{"formula": "Ca₃TaSb₃O", "sg": "Pnma", "xc": "ML-r2SCAN+rVV10", "vibrational free energy (600 K) [meV/atom]": -168}
{"formula": "interface of InₓGa₁₋ₓSb (x = 0.5) with InₓAl₁₋ₓAs (x = 0.75), (001) orientation, at the in-plane lattice constant of GaAs", "xc": "ML-HSE06+SOC", "estimated second layer's gap [eV]": 0.95}